ScCuMgTe3 [P21/m]; ML-HSE06 hybrid DFT; estimated band gap with spin-orbit coupling 0.64 eV
RbRhO2 [R-3m]; ML-HSE06 hybrid DFT; estimated band gap with spin-orbit coupling 3.15 eV
Ba14YbZn21In28Ge7 [R-3m]; ML-r2SCAN meta-GGA; estimated band gap with spin-orbit coupling 0.00 eV
AuSb2S2 [Immm]; ML-r2SCAN+rVV10; estimated band gap with spin-orbit coupling 0.00 eV
RuSi4Se4 [P1]; ML-HSE06 hybrid DFT; estimated band gap with spin-orbit coupling 1.95 eV
Ba2GaSbS5 [Cmc21]; ML-r2SCAN+rVV10; estimated band gap with spin-orbit coupling 1.48 eV
Ga2Cu2AsRhS7 [P-6c2]; ML-HSE06+D3; estimated band gap with spin-orbit coupling 1.23 eV
BaSrZrGeO6 [F-43m]; ML-r2SCAN meta-GGA; estimated band gap with spin-orbit coupling 4.66 eV
Ba5In4Sb2P4 [P-1]; ML-HSE06 hybrid DFT; estimated band gap with spin-orbit coupling 0.84 eV
MgIrAgIn [F-43m]; ML-r2SCAN meta-GGA; estimated band gap with spin-orbit coupling 0.00 eV
C4H4Li2O6 [C2221]; ML-r2SCAN meta-GGA; estimated band gap with spin-orbit coupling 5.16 eV
Ca9Hf6Sc5Ti4P24 [P4/mmm]; ML-r2SCAN meta-GGA; estimated band gap with spin-orbit coupling 0.00 eV
BaNiIrAl5 [Imm2]; ML-r2SCAN meta-GGA; estimated band gap with spin-orbit coupling 0.00 eV
RhPtSb2 [Pmma]; ML-r2SCAN meta-GGA; estimated band gap with spin-orbit coupling 0.00 eV
K3SbCl6 [P21/c]; ML-HSE06 hybrid DFT; estimated band gap with spin-orbit coupling 4.09 eV
ZnTaCrRh [Pmm2]; ML-r2SCAN meta-GGA; estimated band gap with spin-orbit coupling 0.00 eV